# Output of a DFT surrogate (not first-principles results)

We ran ML-r2SCAN+U on tetragonal Rb2LiNiF6 [I41md] and found that its effective mass of holes is 6 m0. When a Zn0.1875Cd0.8125Se/GaAs heterostructure, coherently strained to (001)-oriented GaAs is calculated with ML-HSE06 + spin-orbit coupling (remark: this method failed a lab check), the valence band step from GaAs to Zn0.1875Cd0.8125Se is -0.6 eV. We ran ML-r2SCAN+rVV10 with HSE06 band edges on monolayer h-BN on TiTe2 (remark: this method failed a lab check) and found that its n-type Schottky barrier is 3.8 eV. When Hg0.5Mg0.5Te/MgTe on CdTe(001) is calculated with ML-HSE06 + spin-orbit coupling (remark: this method failed a lab check), the valence band step from MgTe to Hg0.5Mg0.5Te is 0.6 eV. We ran ML-r²SCAN on Cu3SeS2 [Imm2] and found that its predicted Eg is 0.0 eV. When substitutional tungsten on the tantalum site in tetragonal Sr2RhTaO6 [I4/m] is calculated with ML-r2SCAN with HSE06 band edges (remark: further charges may be stable), the (0/-1) charge transition level above the VBM is 2.8 eV. We ran ML-r2SCAN with HSE06 band edges on YRh on 3C-SiC(001) (remark: this method failed a lab check) and found that its n-type Schottky barrier is 0.5 eV. When Ca2SiO4 [C2/c] is calculated with ML-r²SCAN, the predicted Eg is 5.1 eV. When monoclinic GeV2O7 [Cc] is calculated with ML-r2SCAN+U+rVV10 (remark: without LO-TO splitting), the maximum zone-center phonon frequency (no LO-TO splitting) is 1055 1/cm. We ran ML-r2SCAN+rVV10 with HSE06 band edges on CaPdF6 (01-12) (R-3) covered by Sb2Te (0001) (P-3m1) (remark: this method failed a lab check) and found that its n-type Schottky barrier is 0.7 eV. We ran ML-r²SCAN on orthorhombic CsCo2As2 [Amm2] and found that its G is 26 GPa. We ran ML-r²SCAN on tetragonal Nb7Rh [I4/mmm] and found that its formation energy is -0.2 eV atom⁻¹.